Surrogate-model predictions for possibly hypothetical materials (not simulated directly).

Calculations on tetragonal Mn8Ga4Cu15B8Au5 in P4/mbm with ML-r2SCAN yield a bulk modulus of 146 GPa.